These calculated values have been blurred a little, so none is exact

formula & system & method & transition level above valence band (+2/+1) [eV] \\
\hline
m-HfO$_2$ & N-N pair (N$_{O}$–N$_{O}$) & approximate HSE06 & 2.25 \\